At the ML-r²SCAN+rVV10 level, orthorhombic ordered BaTe<sub>0.2</sub>S<sub>0.8</sub>(001) surface (Immm, orthorhombic) (from the bulk band edges) shows an E<sub>vac</sub> − E<sub>VBM</sub> of 4.37 eV. According to ML-HSE06, cubic Zn<sub>15</sub>SnTe<sub>16</sub>(110) surface (I-43m, cubic) (from the bulk band edges) has an E<sub>vac</sub> − E<sub>VBM</sub> of 5.15 eV.